Ni2V2Mn4TiSc12 (P4/mmm, no. 123) / ML-DFT-r2SCAN / bulk modulus: 68 GPa